Output of a DFT surrogate for known or invented materials

Rh (001) on top of tetragonal zirconia-structured ZrO2 (001) was studied in ML-r²SCAN+rVV10 (remark: this method failed a lab check), where its W_sep equals 1.77 J m⁻². NiBaBr4 [I4/mcm, no. 140] was studied in ML-GW (G₀W₀@HSE06), where its estimated bandgap energy equals 4.20 eV. Within ML-DFT (r2SCAN), Zn15SrS16 [Pc, no. 7] is found to have an estimated bandgap energy of 2.60 eV. Ti4Ba7O15Cl2 [R-3m, no. 166] was studied in ML-DFT (r2SCAN), where its modulus of rigidity (G) equals 31.2 GPa. Within ML-DFT (r2SCAN), Ru5O11 [P1, no. 1] is found to have a bulk modulus K of 182 GPa. Within ML-hybrid DFT (HSE06), BiSeBr [Pnma, no. 62] is found to have a high-frequency dielectric constant of 8.1. monolayer GeS on Pd(110) was studied in ML-r²SCAN+rVV10 with HSE06 band edges (remark: this method failed a lab check), where its electron injection barrier equals 1.14 eV. Within ML-r²SCAN+U and HSE06, FeSr3SbO7 [I4mm, no. 107] is found to have a high-frequency dielectric constant of 3.87.